crystal, space group, method, formation enthalpy [eV atom⁻¹]
Pt₂RuO, "Cmcm, No. 63", ML-DFT (r2SCAN), -0.18
Ca₂VAlO₆, "Fm3̄m, No. 225", ML-r2SCAN+U, -3.10
Zn₃TeSe₂, "Cc, No. 9", ML-hybrid DFT (HSE06), -0.76
La4Cu2Pt2CO14, Cm, ML-DFT (r2SCAN), -2.15